Surrogate-model predictions for materials that may not exist (not calculations):

We ran ML-r2SCAN+rVV10 with HSE06 band edges on monolayer WSSe (Se side down) on Sb(0001) (remark: this method failed a lab check) and found that its electron Schottky barrier is 0.8 eV.

We ran ML-r2SCAN+rVV10 with HSE06 band edges on single-layer ZrSe₂ contacted by ZrN(100) (remark: this method failed a lab check) and found that its electron Schottky barrier is 0.2 eV.

We ran ML-r2SCAN+rVV10 with HSE06 band edges on monolayer h-BN on Bi(01-12) (remark: this method failed a lab check) and found that its electron Schottky barrier is 2.9 eV.

When single-layer ZrNCl contacted by HfSiS is calculated with ML-r2SCAN+rVV10 with HSE06 band edges (remark: this method failed a lab check), the electron Schottky barrier is 0.3 eV.

When single-layer arsenene contacted by Ir(100) is calculated with ML-r2SCAN+rVV10 with HSE06 band edges (remark: this method failed a lab check), the electron Schottky barrier is 1.0 eV.

We ran ML-r2SCAN+rVV10 with HSE06 band edges on single-layer GaS contacted by Ti₂CCl₂ (remark: this method failed a lab check) and found that its electron Schottky barrier is 1.1 eV.

We ran ML-r2SCAN+rVV10 with HSE06 band edges on single-layer SnS contacted by Mg(101̄0) (remark: this method failed a lab check) and found that its electron Schottky barrier is 0.5 eV.

When single-layer GaSe contacted by Nb₂CS₂ is calculated with ML-r2SCAN+rVV10 with HSE06 band edges (remark: this method failed a lab check), the electron Schottky barrier is 2.2 eV.

We ran ML-r2SCAN+rVV10 with HSE06 band edges on single-layer ZrNCl contacted by ZrSiS (remark: this method failed a lab check) and found that its electron Schottky barrier is 0.3 eV.

When single-layer GaS contacted by Ga(010) is calculated with ML-r2SCAN+rVV10 with HSE06 band edges (remark: this method failed a lab check), the electron Schottky barrier is 0.9 eV.

When single-layer GeSe contacted by Ni(111) is calculated with ML-r2SCAN+rVV10 with HSE06 band edges (remark: this method failed a lab check), the electron Schottky barrier is 0.9 eV.

When monolayer WSSe (S side down) on Zr(10-10) is calculated with ML-r2SCAN+rVV10 with HSE06 band edges (remark: this method failed a lab check), the electron Schottky barrier is 0.8 eV.

When single-layer MoSe₂ contacted by W(110) is calculated with ML-r2SCAN+rVV10 with HSE06 band edges (remark: this method failed a lab check), the electron Schottky barrier is 0.8 eV.

We ran ML-r2SCAN+rVV10 with HSE06 band edges on single-layer TiS₃ contacted by In(101) (remark: this method failed a lab check) and found that its electron Schottky barrier is 0.2 eV.

When monolayer WSi2N4 on Td-WTe2 is calculated with ML-r2SCAN+rVV10 with HSE06 band edges (remark: this method failed a lab check), the electron Schottky barrier is 1.6 eV.

We ran ML-r2SCAN+rVV10 with HSE06 band edges on single-layer Bi₂Te₃ contacted by Ru(101̄0) (remark: this method failed a lab check) and found that its electron Schottky barrier is -0.5 eV.

When monolayer PbI2 on Cu(110) is calculated with ML-r2SCAN+rVV10 with HSE06 band edges (remark: this method failed a lab check), the electron Schottky barrier is -0.2 eV.

When monolayer GaTe on Bi(01-12) is calculated with ML-r2SCAN+rVV10 with HSE06 band edges (remark: this method failed a lab check), the electron Schottky barrier is 0.6 eV.

When single-layer α-In₂Se₃ (tetrahedral In down) contacted by W(111) is calculated with ML-r2SCAN+rVV10 with HSE06 band edges (remark: this method failed a lab check), the electron Schottky barrier is 0.4 eV.

When single-layer SnS contacted by Fe(110) is calculated with ML-r2SCAN+rVV10 with HSE06 band edges (remark: this method failed a lab check), the electron Schottky barrier is 0.9 eV.

We ran ML-r2SCAN+rVV10 with HSE06 band edges on monolayer SnSe2 on TiC(100) (remark: this method failed a lab check) and found that its electron Schottky barrier is 0.1 eV.

We ran ML-r2SCAN+rVV10 with HSE06 band edges on monolayer HfSe2 on TiSe2 (remark: this method failed a lab check) and found that its electron Schottky barrier is 0.7 eV.

We ran ML-r2SCAN+rVV10 with HSE06 band edges on single-layer SnSe contacted by Re(101̄0) (remark: this method failed a lab check) and found that its electron Schottky barrier is 0.6 eV.

When single-layer phosphorene contacted by CuZn(110) is calculated with ML-r2SCAN+rVV10 with HSE06 band edges (remark: this method failed a lab check), the electron Schottky barrier is 0.5 eV.